| Crystal | Space group | Method | Electron effective mass m* [m_0] |
|---|---|---|---|
| Mg<sub>4</sub>Te<sub>3</sub>Br<sub>2</sub> | I-4m2 | ML-r2SCAN+rVV10 | 0.3 |